{"formula": "Al4SiO8", "sg": "C2/m", "case": "P on Si's site, in the growth that favours it most", "xc": "ML-r2SCAN with HSE06 band edges", "remark": "further charges may be stable", "formation energy at the VBM for charge state +1 [eV]": -1.72}
{"formula": "In3CrS6", "sg": "R3", "case": "S on In's site, in the growth that favours it most", "xc": "ML-r2SCAN with HSE06 band edges", "remark": "further charges may be stable", "formation energy at the VBM for charge state +1 [eV]": 1.05}
{"formula": "MgHgSi2P4", "sg": "I-4", "case": "Mn on Mg's site, in the growth that favours it most", "xc": "ML-r2SCAN with HSE06 band edges", "remark": "further charges may be stable", "formation energy at the VBM for charge state +1 [eV]": -0.02}
{"formula": "BaSiO3", "sg": "R-3m", "case": "P on Si's site, in the growth that favours it most", "xc": "ML-r2SCAN with HSE06 band edges", "remark": "further charges may be stable", "formation energy at the VBM for charge state +1 [eV]": -1.44}
{"formula": "Al1 P3 Si1", "sg": "Pnma", "case": "interstitial hydrogen (H_i), in the growth limit that most favours this defect", "xc": "ML-r2SCAN with HSE06 band edges", "remark": "further charges may be stable", "formation energy at the VBM for charge state +1 [eV]": 1.00}
{"formula": "barium zirconium oxide", "sg": "R-3c", "case": "fluorine incorporated on the oxygen sublattice (FO), in the growth limit that most favours this defect", "xc": "ML-r2SCAN with HSE06 band edges", "remark": "further charges may be stable", "formation energy at the VBM for charge state +1 [eV]": -3.69}
{"formula": "spinel Er2MgSe4", "case": "aluminum incorporated on the magnesium sublattice (AlMg), in the growth limit that most favours this defect", "xc": "ML-r2SCAN+rVV10 with HSE06 band edges", "remark": "further charges may be stable", "formation energy at the VBM for charge state +1 [eV]": -1.43}
{"formula": "Mg1 O12 Rb2 Si5", "sg": "P2/c", "case": "fluorine incorporated on the oxygen sublattice (FO), in the growth limit that most favours this defect", "xc": "ML-r2SCAN with HSE06 band edges", "remark": "further charges may be stable", "formation energy at the VBM for charge state +1 [eV]": -3.10}
{"formula": "Ga2SbAs", "sg": "P-4m2", "case": "interstitial H, in the growth that favours it most", "xc": "ML-r2SCAN+rVV10 with HSE06 band edges", "remark": "further charges may be stable", "formation energy at the VBM for charge state +1 [eV]": 1.68}
{"formula": "MgHg3S4", "sg": "P-43m", "case": "F on S's site, in the growth that favours it most", "xc": "ML-r2SCAN+rVV10 with HSE06 band edges", "remark": "further charges may be stable", "formation energy at the VBM for charge state +1 [eV]": 0.35}
{"formula": "Hf1 O7 Pa2", "sg": "Pa-3", "case": "interstitial oxygen (O_i), in the growth limit that most favours this defect", "xc": "ML-r2SCAN with HSE06 band edges", "remark": "further charges may be stable", "formation energy at the VBM for charge state +1 [eV]": 1.61}
{"formula": "Ta6O13(TeO3)2", "sg": "P63/m", "case": "F on Te's site, in the growth that favours it most", "xc": "ML-r2SCAN+rVV10 with HSE06 band edges", "remark": "further charges may be stable", "formation energy at the VBM for charge state +1 [eV]": 0.80}
{"formula": "K1 P1 S4 Sn1", "sg": "P21/c", "case": "nitrogen incorporated on the sulfur sublattice (NS), in the growth limit that most favours this defect", "xc": "ML-r2SCAN with HSE06 band edges", "remark": "further charges may be stable", "formation energy at the VBM for charge state +1 [eV]": 1.59}
{"formula": "Sr2Si", "sg": "Pnma", "case": "P on Si's site, in the growth that favours it most", "xc": "ML-r2SCAN with HSE06 band edges", "remark": "further charges may be stable", "formation energy at the VBM for charge state +1 [eV]": -0.50}
{"formula": "Ga4 O9 Tl2", "sg": "P3c1", "case": "fluorine incorporated on the oxygen sublattice (FO), in the growth limit that most favours this defect", "xc": "ML-r2SCAN with HSE06 band edges", "remark": "further charges may be stable", "formation energy at the VBM for charge state +1 [eV]": -2.24}
{"formula": "NASICON-type BaZr4(PO4)6", "case": "chlorine incorporated on the oxygen sublattice (ClO), in the growth limit that most favours this defect", "xc": "ML-r2SCAN with HSE06 band edges", "remark": "further charges may be stable", "formation energy at the VBM for charge state +1 [eV]": -2.23}